Machine-learning estimates, not calculations

crystal  functional  remark  result
TaSe₃(10-2)/Pt₂Si(101) interface  surrogate r2SCAN+rVV10  -  work per unit area to separate the interface into two free surfaces 0.97 J m⁻²
F-43m InAs(110) on R3c BiAlO3(11-20)  surrogate r2SCAN+rVV10  -  work per unit area to separate the interface into two free surfaces 0.95 J m⁻²
CaCN₂(01-12)/TiO₂(110) [P4₂/mnm] interface  surrogate r2SCAN+rVV10  -  work per unit area to separate the interface into two free surfaces 0.74 J m⁻²
P63/mmc BaAgP(11-20) on R-3m RbLaS2(0001)  surrogate r2SCAN+rVV10  -  work per unit area to separate the interface into two free surfaces 0.51 J m⁻²
P63/mmc Sr(0001) on Cmcm CaPtO3(010)  surrogate r2SCAN+rVV10  this method failed a lab check: work of separation  work per unit area to separate the interface into two free surfaces 4.76 J m⁻²
Ba₃SnO(100)/In(001) interface  surrogate r2SCAN+rVV10  -  work per unit area to separate the interface into two free surfaces 1.29 J m⁻²
Sr(10-11)/NbRu(110) interface  surrogate r2SCAN+rVV10  -  work per unit area to separate the interface into two free surfaces 2.08 J m⁻²
interface between Pb(001) and La₂O₃(0001)  surrogate r2SCAN+rVV10  this method failed a lab check: a work of adhesion's change between two substrates  reversible work per unit area to separate the interface into two free surfaces 0.4 J m⁻²
interface between AgMg(110) and BaWO₄(001)  surrogate r2SCAN+rVV10  this method failed a lab check: a work of adhesion's change between two substrates  reversible work per unit area to separate the interface into two free surfaces 0.68 J m⁻²
ZrB₂(11-20)/Cu₂CdSnS₄(001) interface  surrogate r2SCAN+rVV10  this method failed a lab check: work of separation  work per unit area to separate the interface into two free surfaces 2.13 J m⁻²
GaF₃(0001)/CaMg₂Bi₂(0001) interface  surrogate r2SCAN+rVV10  -  work per unit area to separate the interface into two free surfaces 2.04 J m⁻²
C2/m NbAs2(20-1) on P41212 SiO2(100)  surrogate r2SCAN+rVV10  this method failed a lab check: work of separation  work per unit area to separate the interface into two free surfaces 1.72 J m⁻²
ZnSiO₃(100)/SrGeTeO₆(0001) interface  surrogate r2SCAN+rVV10  -  work per unit area to separate the interface into two free surfaces 1.94 J m⁻²
DyH₂(110)/HfW₂(111) interface  surrogate r2SCAN+rVV10  -  work per unit area to separate the interface into two free surfaces 2.85 J m⁻²
Cu₃Au(111)/ThTe(111) interface  surrogate r2SCAN+rVV10  -  work per unit area to separate the interface into two free surfaces 2.59 J m⁻²
Zr₅Te₄(100)/InTe(111) interface  surrogate r2SCAN+rVV10  -  work per unit area to separate the interface into two free surfaces 0.77 J m⁻²
TiH₂(101)/Cu₂CdSnTe₄(101) interface  surrogate r2SCAN+rVV10  this method failed a lab check: work of separation  work per unit area to separate the interface into two free surfaces 1.22 J m⁻²
MnPt(110)/Ti₃Ge(110) interface  surrogate r2SCAN+rVV10  -  work per unit area to separate the interface into two free surfaces 3.48 J m⁻²
P63/mmc Ti3Al(0001) on Pm-3n Cr3Si(111)  surrogate r2SCAN+rVV10  -  work per unit area to separate the interface into two free surfaces 4.75 J m⁻²
I-42d ZnCN2(100) on Fm-3m CaS(100)  surrogate r2SCAN+rVV10  -  work per unit area to separate the interface into two free surfaces 0.62 J m⁻²
Pd₅B₂(201)/Ta₂C(10-10) interface  surrogate r2SCAN+rVV10  -  work per unit area to separate the interface into two free surfaces 4.85 J m⁻²
Ir₃Si₄(100)/Pd(110) interface  surrogate r2SCAN+rVV10  -  work per unit area to separate the interface into two free surfaces 4.69 J m⁻²
HfGe₂(010)/Nb(110) interface  surrogate r2SCAN+rVV10  -  work per unit area to separate the interface into two free surfaces 4.28 J m⁻²
Pb(111) on VSi2(0001) (C40 structure)  surrogate r2SCAN+rVV10  this method has passed no lab check, and failed one on pairs that react  reversible work per unit area to separate the interface into two free surfaces 1.42 J m⁻²
CaTi₂O₄(001)/YSe(100) interface  surrogate r2SCAN+rVV10  -  work per unit area to separate the interface into two free surfaces 1 J m⁻²
CuAu(101)/MoC(10-10) interface  surrogate r2SCAN+rVV10  -  work per unit area to separate the interface into two free surfaces 2.78 J m⁻²
Co₂MnGe(110)/Pd₂Si(10-10) interface  surrogate r2SCAN+rVV10  -  work per unit area to separate the interface into two free surfaces 3.32 J m⁻²
P4/mmm TiAl(110) on Pm-3m SmRh(100)  surrogate r2SCAN+rVV10  -  work per unit area to separate the interface into two free surfaces 4.05 J m⁻²
ZrRu(100)/NiSi₂(110) interface  surrogate r2SCAN+rVV10  -  work per unit area to separate the interface into two free surfaces 4.26 J m⁻²
interface between Cr(110) and B-terminated TiB₂(0001)  surrogate r2SCAN+rVV10  this method has passed no lab check, and failed one on pairs that react  reversible work per unit area to separate the interface into two free surfaces 5.52 J m⁻²
Ni₃Se₂(01-12)/InGaP₂(100) [zincblende (110)] interface  surrogate r2SCAN+rVV10  this method failed a lab check: work of separation  work per unit area to separate the interface into two free surfaces 1.46 J m⁻²
TiAl₃(101)/Li(110) interface  surrogate r2SCAN+rVV10  -  work per unit area to separate the interface into two free surfaces 1.99 J m⁻²